Task: estimate the ML-r²SCAN result for Y₂Ru₃Ir intermetallic in R-3m.
Answer: figure of merit ρ0λ 14.2 ×10⁻¹⁶ Ω m²